Crystal  Symmetry  Theory  Result
BaPbGe  P2/m, No. 10  ML-DFT-r2SCAN  average linear thermal expansion coefficient at 300 K 16.5 ppm/°C
Ba2Ca2TeSeO10  R-3  ML-DFT-r2SCAN  average linear thermal expansion coefficient at 300 K 11.3 ppm/°C
Zr3Ga  P63/mmc, No. 194  ML-r2SCAN, quasi-harmonic to first order  mean linear thermal expansion coefficient at 300 K from r2SCAN 8.3 ppm/°C
Ni3Be  Pm-3m, No. 221  ML-DFT-r2SCAN  average linear thermal expansion coefficient at 300 K 11.0 ppm/°C
TiNb2B2  I4/mmm, No. 139  ML-r2SCAN, quasi-harmonic to first order  mean linear thermal expansion coefficient at 300 K from r2SCAN 5.6 ppm/°C
CoCu4Al  I4/mcm, No. 140  ML-r2SCAN, quasi-harmonic to first order  mean linear thermal expansion coefficient at 300 K from r2SCAN 14.1 ppm/°C
CSb7  P321, No. 150  ML-r2SCAN, quasi-harmonic to first order  mean linear thermal expansion coefficient at 300 K from r2SCAN 12.5 ppm/°C
CrRuSi  Pnma  ML-r2SCAN, quasi-harmonic to first order  mean linear thermal expansion coefficient at 300 K from r2SCAN 8.1 ppm/°C
YSc3Fe9Tc8Pd15  Cm, No. 8  ML-r2SCAN, quasi-harmonic to first order  mean linear thermal expansion coefficient at 300 K from r2SCAN 10.2 ppm/°C
La12Ge8MoRh  P2/m, No. 10  ML-r2SCAN, quasi-harmonic to first order  mean linear thermal expansion coefficient at 300 K from r2SCAN 10.8 ppm/°C
AcGe2  I4/mmm, No. 139  ML-r2SCAN, quasi-harmonic to first order  mean linear thermal expansion coefficient at 300 K from r2SCAN 17.0 ppm/°C
TbTiInSnF10  P21, No. 4  ML-r2SCAN, quasi-harmonic to first order  mean linear thermal expansion coefficient at 300 K from r2SCAN 23.1 ppm/°C
MgGaO(ScO3)  Pnma, No. 62  ML-r2SCAN, quasi-harmonic to first order  mean linear thermal expansion coefficient at 300 K from r2SCAN 8.1 ppm/°C
Ni4ZnSi3  R3, No. 146  ML-r2SCAN, quasi-harmonic to first order  mean linear thermal expansion coefficient at 300 K from r2SCAN 12.8 ppm/°C
LaSmSiO5  P212121, No. 19  ML-DFT-r2SCAN  average linear thermal expansion coefficient at 300 K 8.2 ppm/°C
YPd2Si2  I4/mmm  ML-DFT-r2SCAN  average linear thermal expansion coefficient at 300 K 10.7 ppm/°C
Mg6RhPd5  Cmmm, No. 65  ML-r2SCAN, quasi-harmonic to first order  mean linear thermal expansion coefficient at 300 K from r2SCAN 13.9 ppm/°C
Dy2Bi12Se5  Amm2, No. 38  ML-DFT-r2SCAN  average linear thermal expansion coefficient at 300 K 14.5 ppm/°C
ordered Ba0.5Ca0.5RuO4  R-3, No. 148  ML-r2SCAN, quasi-harmonic to first order  mean linear thermal expansion coefficient at 300 K from r2SCAN 12.2 ppm/°C
In3Ti2N5  Pbam, No. 55  ML-r2SCAN, quasi-harmonic to first order  mean linear thermal expansion coefficient at 300 K from r2SCAN 8.7 ppm/°C
ScTaBi6O13  Pccn, No. 56  ML-r2SCAN, quasi-harmonic to first order  mean linear thermal expansion coefficient at 300 K from r2SCAN 8.4 ppm/°C
Zr4N3  Pbam  ML-DFT-r2SCAN  average linear thermal expansion coefficient at 300 K 6.3 ppm/°C
Y2W4Zn3C3  C2/c  ML-r2SCAN, quasi-harmonic to first order  mean linear thermal expansion coefficient at 300 K from r2SCAN 7.3 ppm/°C
Na7La8Mg9  R-3m, No. 166  ML-r2SCAN, quasi-harmonic to first order  mean linear thermal expansion coefficient at 300 K from r2SCAN 22.4 ppm/°C